Machine-learning estimates, not calculations

Crystal & Theory & Remark & Work of separation [J/m²] \\
\hline
SiC (110) [F-43m]/BaPbO3 (121) [Imma] & ML-predicted r2SCAN+rVV10 & - & 2.56 \\
F-43m SiC(100) on F-43m TiPtGe(110) & ML-predicted r2SCAN+rVV10 & - & 4.39 \\
InTe (111) [Fm-3m]/Bi2O2Te (103) [I4/mmm] & ML-predicted r2SCAN+rVV10 & this method failed a lab check: work of separation & 0.63 \\
R-3m Sb2Te3(0001) on F-43m AlSb(111)A & ML-predicted r2SCAN+rVV10 & - & 0.55 \\
Sr4P2O (101) [I4/mmm]/B2O3 (01-11) [P3121] & ML-predicted r2SCAN+rVV10 & - & 1.11 \\
zircon-type YPO4 (100) with a CoAl (110) overlayer & ML-predicted r2SCAN+rVV10 & this method failed a lab check: a work of adhesion's change between two substrates & 0.77 \\
Pd2Si (0001) [P-62m]/TmIn3 (111) [Pm-3m] & ML-predicted r2SCAN+rVV10 & - & 2.59 \\
AuSn (0001) [P63/mmc]/YPd3 (111) [Pm-3m] & ML-predicted r2SCAN+rVV10 & - & 2.48 \\
Pd2Ge (11-21) [P-62m]/NbIr3 (111) [Pm-3m] & ML-predicted r2SCAN+rVV10 & - & 3.79 \\
scheelite-type LiYF4 (112) with a Rh (001) overlayer & ML-predicted r2SCAN+rVV10 & this method failed a lab check: a work of adhesion's change between two substrates & 0.62 \\
Co (111) [Fm-3m]/LaH2 (111) [Fm-3m] & ML-predicted r2SCAN+rVV10 & - & 2.53 \\
ZrGe2 (001) [Cmcm]/CaGa2As2 (10-14) [R-3m] & ML-predicted r2SCAN+rVV10 & this method failed a lab check: work of separation & 1.01 \\
LiPb (11-20) [R-3m]/HfZrO4 (001) [P-1] [baddeleyite (001)] & ML-predicted r2SCAN+rVV10 & this method failed a lab check: work of separation & 1.15 \\
SrGa4 (112) [I4/mmm]/KLaO2 (0001) [R-3m] & ML-predicted r2SCAN+rVV10 & this method failed a lab check: work of separation & 0.35 \\
P63/mmc Tm(0001) on R-3m KDyS2(0001) & ML-predicted r2SCAN+rVV10 & this method failed a lab check: work of separation & 0.33 \\
Im-3m V(100) on P4/mmm PdHg(101) & ML-predicted r2SCAN+rVV10 & - & 3.24 \\